Estimates, from a fitted model

Each compound, then its ML-estimated band gap [electron volts]
AsLaMnS is 0.92
Cs₄S₈Tb₃Yb is 2.79
Ba₀.₁Sr₀.₉SnO₃ is 4.19
Cr₄Cu₂O₁₁ is 1.04
HoS₂Tl is 2.02
B₄Bi₂Na₁₂S₂₁Sn₃ is 2.16
GaAs₀.₉₈P₀.₀₂ is 1.43
La1.9Pr0.1ZrS5 (Pnma) is 1.94
ClFPbZn is 2.29
K₀.₉₆Cs₀.₀₄YS₂ is 4.02
CsS₂Sc is 3.18
Cr₂MgSe₄ is 1.41
Ca₃FeGaO₆ is 2.40
Ba₀.₇Cu₀.₃Se is 1.46
CdS₆Sb₂Tl₂ is 1.78
Cu₂Se₄Ti is 0.36